Machine-learning estimates, not calculations

crystal; method; W_sep [J m-2]
ThRh3(100) (Pm-3m)/NiAl(110) (Pm-3m); surrogate r2SCAN+rVV10; 4.29